Estimated by a model fitted to DFT

[estimated r2SCAN] TiO2 (space group P42/mnm), Ta migration by the interstitial mechanism, rutile, charge +3: migration barrier = 1.74 eV